According to ML-HSE06, ZnCd7Te8H3N3 (space group P4/mmm) has a predicted band gap of 0.95 eV.